Estimated by a model fitted to DFT

P2/c ScNbO4(010) on Cmcm CaSO4(010)
functional: ML-estimated r2SCAN+rVV10
separation work: 0.8 J/m²

P6222 NbGe2(10-10) on Pnma SrGd2O4(001)
functional: ML-estimated r2SCAN+rVV10
remark: this method failed a lab check: work of separation
separation work: 1.6 J/m²